Rough figures, taken from calculations and perturbed at random

With approximate HSE06, we obtain for Hf on Al's site next to interstitial N in wurtzite AlN a binding energy of the neutral pair of 3.91 eV.
With approximate HSE06, we obtain for Pd on interstitial sites carrying total charge 0 in bixbyite Sc2O3 a migration barrier (in all three dimensions) of 0.4 eV.
With approximate HSE06, we obtain for Sn in interstitial configuration carrying total charge +2 in quartz-type GeO2 an activation energy for migration (along [0 0 1]) of 0.1 eV.
With approximate HSE06, we obtain for N replacing an O atom beside Mg in place of one Hf atom in baddeleyite-type HfO2 a thermodynamic charge transition level (+2/+1) from the valence band of 1.91 eV.
With approximate HSE06, we obtain for interstitial Cl atoms, q = +1 in GaAs (zinc-blende) a hopping barrier for long-range diffusion (in all three dimensions) of 1.46 eV.
With approximate r2SCAN, we obtain for indium migration by the vacancy mechanism in Nb (Im-3m) (bcc, on Nb's site, paired with a vacancy of Nb) a migration barrier (in all three dimensions) of 0.64 eV.
With approximate HSE06, we obtain for a complex of calcium in place of one aluminum atom and interstitial hydrogen in α-Al2O3 (R-3c) a reaction energy gain for Ca_Al(+1) + H_i(+1) → Ca_Al–H_i(+2) of -0.13 eV.
With approximate HSE06, we obtain for Sb on interstitial sites with charge +3 in ZnSe (zinc-blende) a long-range migration barrier (in all three dimensions) of 0.2 eV.
Calculations on the Cl_C-Mg_Si pair in 4H-SiC with approximate HSE06 yield a transition level above valence band (0/-1) of 2.65 eV.
Calculations on the nearest-neighbour configuration of interstitial O and an extra O atom between lattice sites in β-Si3N4 with approximate HSE06 (remark: O_i–O_i can rearrange into a lower defect) yield a transition level above valence band (-1/-2) of 2.38 eV.
Calculations on a F atom occupying an O site paired with a V_N vacancy in sinoite (Si2N2O) with approximate HSE06 (remark: F_O–v_N can rearrange into a lower defect; at or just beyond a band edge in HSE06) yield a transition level for -2/-3 relative to the VBM of 6.9 eV.
With approximate r2SCAN, we obtain for Br_int in charge state +1 in rock-salt MgO (remark: The lowest form's or the saddle's largest moves, in the smaller cell and then in HSE06, add up to over 0.8 Å, so HSE06's value is less sure) a rate-limiting migration barrier (in all three dimensions) of 1.82 eV.